Surrogate-model predictions

ML-r2SCAN+rVV10 predicts that a cubic Mg3NF3(100)/monoclinic Ba2ZnO3(001) stack has a work of separation of 0.99 J/m². ML-r2SCAN+rVV10 predicts that a cubic SrN2O6(100)/cubic CsPbCl3(100) stack has a work of separation of 0.4 J/m². ML-r2SCAN+rVV10 predicts that a cubic BeSe(110)/cubic KHgF3(110) stack has a work of separation of 1.99 J/m². ML-r2SCAN+rVV10 gives a monoclinic Ir4Si5(001)/hexagonal WSe2(0001) stack (remark: this method failed a lab check: work of separation) a work of separation of 0.53 J/m². ML-r2SCAN+rVV10 predicts that P63/mcm Y5Si3(10-10) on Pm-3m NiAl(110) has a work of separation of 2.74 J/m². ML-r2SCAN+rVV10 gives a tetragonal ZnSnAs2(110)/rhombohedral Ca2PI(10-14) stack a work of separation of 0.73 J/m². ML-r2SCAN+rVV10 gives Pm-3m RuAl(100) on P6222 NbGe2(0001) a work of separation of 5.2 J/m². ML-r2SCAN+rVV10 gives a tetragonal KInTe2(211)/cubic NaI(100) stack a work of separation of 0.21 J/m². ML-r2SCAN+rVV10 predicts that a monoclinic CuNbO3(110)/cubic YPtSb(100) stack has a work of separation of 1.45 J/m². ML-r2SCAN+rVV10 predicts that a W(110) (Im-3m)/tetragonal Cu2CdSnTe4(101) stack (remark: this method failed a lab check: work of separation) has a work of separation of 2.46 J/m². ML-r2SCAN+rVV10 predicts that a cubic ZnGa2O4(100)/tetragonal AlGaAs2(100) [zincblende (110)] stack has a work of separation of 2.52 J/m². ML-r2SCAN+rVV10 gives a cubic PbSe(100)/trigonal MgCl2(0001) stack a work of separation of 0.23 J/m². ML-r2SCAN+rVV10 predicts that a tetragonal BAsO4(100)/cubic Ag2O(100) stack has a work of separation of 0.83 J/m². ML-r2SCAN+rVV10 predicts that Cmce Ga(100) on Pnma TiSi(001) has a work of separation of 1.95 J/m². ML-r2SCAN+rVV10 predicts that Pm-3m PrHg(100) on Pm-3m BaZrO3(100) (remark: this method failed a lab check: work of separation) has a work of separation of 1.71 J/m². ML-r2SCAN+rVV10 predicts that a hexagonal BeO(10-10)/hexagonal LaSeF(10-12) stack has a work of separation of 1.14 J/m².